Surrogate-model predictions

Q: What does ML-r2SCAN+rVV10 give for YSe (100) (Fm-3m)/LiBr (100) (Fm-3m) (remark: this method failed a lab check: work of separation)?
A: The work of separation (WoS) is 0.35 J/m².

Q: What does ML-r2SCAN+rVV10 give for YPd3 (111) (Pm-3m)/Er2O2Se (0001) (P-3m1) (remark: this method failed a lab check: work of separation)?
A: The work of separation (WoS) is 1.51 J/m².

Task: estimate the ML-r2SCAN+rVV10 result for Pd3Te2 (010) (Cmcm)/CaGeN2 (001) (I-42d) (remark: this method failed a lab check: work of separation).
Answer: work of separation (WoS) 1.6 J/m²

Q: What does ML-r2SCAN+rVV10 give for P63/mcm Ti5Si3(0001) on Fm-3m Rb2SnCl6(111) (remark: this method failed a lab check: work of separation)?
A: The work of separation (WoS) is 1.91 J/m².

Q: What does ML-r2SCAN+rVV10 give for Rh (111) deposited on Ti-ended CaTiO3 (010) (orthorhombic perovskite type) (remark: this method failed a lab check: a work of adhesion's change between two substrates)?
A: The interfacial cleavage energy is 1.6 J/m².

Q: What does ML-r2SCAN+rVV10 give for Pnnm CaCl2(110) on I-42m Cu2HgSiTe4(001)?
A: The work of separation (WoS) is 0.32 J/m².

Task: estimate the ML-r2SCAN+rVV10 result for AgScO2 (0001) (R-3m)/SrWO4 (001) (I4_1/a).
Answer: work of separation (WoS) 0.67 J/m²

Task: estimate the ML-r2SCAN+rVV10 result for Bi2Ir2O7 (100) (Fd-3m)/ZnSiN2 (010) (Pna2_1) (remark: this method failed a lab check: work of separation).
Answer: work of separation (WoS) 2.07 J/m²

Q: What does ML-r2SCAN+rVV10 give for W2B (101) (I4/mcm)/Sr3V2O8 (01-12) (R-3m) (remark: this method failed a lab check: work of separation)?
A: The work of separation (WoS) is 1.52 J/m².

Q: What does ML-r2SCAN+rVV10 give for Pt2B (0001) (P6_3/mmc)/CoGa (110) (Pm-3m)?
A: The work of separation (WoS) is 3.43 J/m².

Task: estimate the ML-r2SCAN+rVV10 result for Im-3m Ta(110) on R-3m KErS2(10-14) (remark: this method failed a lab check: work of separation).
Answer: work of separation (WoS) 1.48 J/m²

Q: What does ML-r2SCAN+rVV10 give for Pd2Si (11-21) (P-62m)/Cr2AlC (0001) (P6_3/mmc)?
A: The work of separation (WoS) is 4.28 J/m².

Q: What does ML-r2SCAN+rVV10 give for Imm2 Cu2GeTe3(121) on Fm-3m PbS(110) (remark: this method failed a lab check: work of separation)?
A: The work of separation (WoS) is 0.44 J/m².

Q: What does ML-r2SCAN+rVV10 give for Pt (001) deposited on Al-ended Ti2AlC (0001) (211 MAX type) (remark: this method has passed no lab check, and failed one on pairs that react)?
A: The interfacial cleavage energy is 5.72 J/m².

Task: estimate the ML-r2SCAN+rVV10 result for HfSi2 (010) (Cmcm)/ZrGe (110) (Pnma).
Answer: work of separation (WoS) 2.59 J/m²

Task: estimate the ML-r2SCAN+rVV10 result for Zr (0001) (P6_3/mmc)/Pd3S (001) (Cmcm).
Answer: work of separation (WoS) 4.07 J/m²